# Values estimated by a neural network for possibly hypothetical materials (not simulated directly)

1. R-3m KLaS2(10-14) on P3221 SiO2(10-10): ML-r2SCAN+rVV10 with HSE06 band edges valence offset (film less substrate) 2.49 eV
2. Fd-3m ZnAl2O4(110) on Cmcm Ta3N5(110): ML-r2SCAN+rVV10 with HSE06 band edges valence offset (film less substrate) -1.73 eV
3. ordered CdSe0.5S0.5 (P3m1, #156), neutral vacancy on the S sublattice (V(S)), S-rich: ML-r2SCAN formation energy 2.96 eV
4. Nd2Cu2O5 (Pbam): ML-r2SCAN electron effective mass 1.97 m_e
5. K2GeO2(NH2)2 (P21/c): ML-r2SCAN electron effective mass 0.45 m_e
6. In0.5Al0.125Ga0.375As0.6875P0.3125/In0.75Ga0.25P on In0.25Al0.75As0.75Sb0.25(001): ML-HSE06 with spin–orbit coupling (remark: this method failed a lab check) electron barrier from the first layer into the second 0.10 eV
7. La3Bi5 (Fdd2), (110) surface: ML-r2SCAN surface energy 0.60 J/m2
8. tetragonal Ba4As2O(001)/tetragonal Zr3GeO8(001) heterostructure: ML-r2SCAN+rVV10 with HSE06 band edges valence offset (film less substrate) 3.89 eV
9. Ti2NbPt2 (I4/mmm), (001) surface: an ML model of the study of adsorption in HSE06 (starting from r2SCAN's structures) adsorption energy of O by HSE06 -1.21 eV
10. InPt2Zr2Sb (P-4m2, #115): ML-r2SCAN+rVV10 shear modulus 67 GPa
11. In3Al5 (I4/mmm): ML-PBEsol resistivity at 300 K 5.7 μΩ cm
12. Bi (elemental bismuth) (R-3m, #166), single tin impurity atom: ML-r2SCAN+rVV10 heat of solution from its element 0.24 eV
13. amorphous SiO2/HfO2 with a mixed-oxide dipole layer (50% Sc, 50% Na): ML-r2SCAN (remark: a learned potential made the glass; this method failed a lab check; the HfO2 is largely crystalline) threshold shift -0.963 V
14. γ-tantalum oxide nitride, F-for-O substitution (F(O)): ML-DD-RSH-CAM (remark: further charges may be stable) transition level above valence band (+1/0) 3.85 eV
15. Co3Cr/a-ZrO2: ML-r2SCAN (remark: a learned potential made the glass) unrelaxed work of separation 2.33 J/m²
16. 1L PtTe2/Pd(100) interface: ML-r2SCAN+rVV10 unrelaxed work of separation 2.06 J/m²
17. GaNbO4 (P2/c), Ru on O's site: an ML model of the study of a defect (r2SCAN, against HSE06's band edges) (remark: further charges may be stable) defect's formation energy in mid-gap, under the growth that favours it 2.26 eV
18. non-crystalline Se49S42Ge9: ML-r2SCAN with HSE06's shift (remark: a learned potential made the glass; this method failed a lab check) estimated Tauc gap 1.87 eV
19. Hf2S3 (Cc): ML-r2SCAN shear modulus 57 GPa
20. Bi2CaO4 (P-1, #2), (010) face, from the bulk band edges: ML-HSE06 ionization potential 5.54 eV
21. TaLaSr2O6 (P2_1/c, #14): ML-r2SCAN (remark: without LO-TO splitting) highest zone-center phonon 768 cm-1
22. MgGeWN4 (R3, #146), (11-20) face, from the bulk band edges: ML-HSE06 ionization potential 7.00 eV
23. Cu5Mg5Ba4F28 (C2/c, #15), Ba_Cu–Cu_Ba double antisite, charge: 0: ML-r2SCAN energy to exchange two nearby atoms 2.63 eV
24. Al3Ni2Ta (P4/mmm, #123): ML-r2SCAN formation energy -0.55 eV/atom